# A fitted model's guesses for real and hypothetical materials

| Crystal | Space group | System | Functional | Remark | Result |
|---|---|---|---|---|---|
| RaSrSn2Te2O12 | P312 | neutral O monovacancy (V(O)), μ_O at the O-rich limit | ML-r2SCAN+U | - | defect formation energy 3.08 eV |
| hexagonal WN (0001)/MgCu2-type YNi2 (111) stack | - | - | ML-r2SCAN+rVV10 | this method failed a lab check | separation work 5.30 J/m2 |
| junction between Zn0.5Cd0.5S0.8125Te0.1875 and Si0.1875Ge0.8125 (substrate: Ge(110)) | - | - | ML-HSE06+SOC | this method failed a lab check | ΔEv (Zn0.5Cd0.5S0.8125Te0.1875 relative to Si0.1875Ge0.8125) -1.32 eV |
| Sr2YHO3 | P4/nmm | O monovacancy (V(O)) | ML-r2SCAN with HSE06 band edges | further charges may be stable | (0/−) CTL above the VBM 4.61 eV |
| Pd5AgGe | P4/mmm | neutral Ag vacancy, Ag-rich | ML-r²SCAN | - | defect formation energy 1.47 eV |
| scandium oxide | Pbcn | Sc vacancy hopping, ion charge: 3, path: the easiest | ML-r2SCAN on a learned potential's paths | - | migration barrier 2.12 eV |
| (120)-oriented ordered AlSb0.5As0.5 surface | Pna21 | - | ML-r2SCAN+rVV10 | - | IP 5.30 eV |
| MgCr2O4 | P3m1 | - | ML-r²SCAN | - | high-frequency dielectric constant ε∞ 4.49 |
| (0001)-oriented boron oxide surface | R-3 | from the bulk band edges | ML-r²SCAN | - | IP 8.12 eV |
| intermetallic MgAg2Au | I-4m2 | - | ML-r²SCAN | - | bulk modulus K 102 GPa |
| sodium thallium fluoride Na3TlF6 | Pna21 | - | ML-r²SCAN | - | εs 7.2 |
| calcium vanadium sulfide Ca5V2S10 | P21/c | (11-1) face | ML-r2SCAN+U | - | surface energy σ 0.42 J/m2 |
| tin ruthenium hydride Sn4RuH6 | R-3c | - | ML-HSE06 | - | predicted Eg 1.45 eV |
| Ta70Mg8Si22 glass (at.%) | - | - | ML-r²SCAN | a learned potential made the glass; the modulus is about 15% above a fully relaxed glass's | modulus of elasticity in tension 164 GPa |
| (01-13)-oriented Fr3AmSb2O6 surface | P-3m1 | - | ML-r²SCAN | - | oxygen adsorption energy calculated with the r²SCAN functional 1.21 eV |
| tin in rhodium at 800 K | - | - | ML-r²SCAN | - | ΔG_seg (bulk → GB) -0.53 eV |